Estimates for ideal, clean interfaces

1. Ag2F(10-10) [P-3m1] on Ba2In2O5(100) [Ima2]: ML-r²SCAN+rVV10 (remark: this method failed a lab check: work of separation) work of separation 1.92 J/m²
2. HoTl(110) [Pm-3m] on Na2HgO2(110) [I4/mmm]: ML-r²SCAN+rVV10 (remark: this method failed a lab check: work of separation) work of separation 1.87 J/m²